ML estimates for materials that may not exist (not first-principles results):

1. SnBe₂SiAs₄ in No. 82, In_Sn: ML-HSE06 (remark: further charges may be stable) (0/-) defect level below the bottom of the conduction band 1.29 eV
2. Zn₅Gd₂Si₂SO₁₁ in No. 1: ML-r2SCAN + SOC SOC-induced valence-band spin splitting 0.12 meV
3. PdIr₂Ac₄Si₅ in No. 187: ML-r2SCAN crystallographic density D_x 8.88 g/cm3
4. CoMgRb₂F₆ in No. 14: ML-r2SCAN+U shifted to the HSE06 gap direct-transition absorption coefficient α(589 nm) 0.0 per μm
5. Ca₈Sr₁₈As₇Cl₃₁ in No. 123: ML-r2SCAN+rVV10 shifted to the HSE06 gap refractive index at a wavelength of 589 nm 2.07
6. SrCa2As2 in P63/mmc: ML-r2SCAN+rVV10 widest gap in the phonon density of states 0 1/cm
7. ZnPd₂RhSc₄ in No. 166: ML-r2SCAN interband ε_2 at 5 eV 11.6
8. PdAc₆As₂Se₃ in No. 12: ML-r2SCAN+rVV10 resistivity–mean free path product along the worst axis 48.2 ×10⁻¹⁶ Ω m²